# Surrogate-model predictions

[ML-r2SCAN] Tm2GaSiSe4(20-21) surface (P-3m1, trigonal) (remark: 4f levels left out): ionization energy = 4.87 eV
[ML-r2SCAN] CaIn2S4(111) surface (Cmcm, orthorhombic): ionization energy = 6.08 eV